1. Mg10Zn5Se12O3 (space group R-3m): ML-r²SCAN+rVV10 bulk elastic modulus 78 GPa
2. single-layer WSi2N4 on an As(0001) electrode: ML-r²SCAN+rVV10 unrelaxed work of adhesion 0.27 J m-2
3. interface of GaAsP (P content 87.5%) with Al0.25Ga0.75As0.8125P0.1875, pseudomorphic on GaAs(001): ML-HSE06 with spin–orbit coupling (remark: this method failed a lab check) valence band offset (GaAs0.125P0.875 relative to Al0.25Ga0.75As0.8125P0.1875) -0.03 eV
4. Si16OS31 (space group P-1), temp. 300 K: ML-r2SCAN lattice thermal conductivity κ_pure of isotopically pure material 2.10 W/(m·K)
5. NbWCrMn (space group F-43m): ML-r2SCAN predicted VBM–CBM gap 0.00 eV
6. Li2Cd14TcSe7O10 (space group P-3): ML-r2SCAN hole effective mass mh* 3.06 m_0
7. Rb2AgPO4 (space group P-1): ML-HSE06 predicted VBM–CBM gap 3.88 eV
8. amorphous Y43Zr32Nb25 oxide: ML-r²SCAN with HSE06's shift (remark: a learned potential made the glass; this method failed a lab check) predicted optical gap E_opt from Tauc extrapolation 4.54 eV
9. ThBeC (space group P63/mmc), (10-14) surface: ML-r2SCAN E_vac − EF 2.88 eV
10. monolayer GeS on CoSi2(111): ML-r²SCAN+rVV10 unrelaxed work of adhesion 1.18 J m-2
11. TiIn2Sn (101) surface (space group P42/mnm): ML-r²SCAN+rVV10 E_vac − EF 4.16 eV
12. amorphous In0.7Ti0.3O1N0.43 on GaN: ML-r²SCAN with hybrid band edges (remark: a learned potential made the glass; this method failed a lab check) ΔEc (In0.7Ti0.3O1N0.43 minus GaN) -0.93 eV
13. trigonal SiO2(10-10)/rhombohedral LaAlO3(01-12) stack: ML-r²SCAN+rVV10 with HSE06 band edges valence band offset (SiO2 relative to LaAlO3) -2.26 eV
14. interface of AlAsSb (Sb content 50%) with Hg0.3125Cd0.6875S0.5625Se0.4375, pseudomorphic on InP(001): ML-HSE06 with spin–orbit coupling (remark: this method failed a lab check) conduction band offset (Hg0.3125Cd0.6875S0.5625Se0.4375 relative to AlAs0.5Sb0.5) -1.29 eV
15. Cs3WF7 (space group P4/mbm): ML-r²SCAN+U hole effective mass mh* 23.7 m_0
16. OsIr–a-HfSiO4 interface: ML-r2SCAN (remark: a learned potential made the glass) unrelaxed W_sep 1.03 J m-2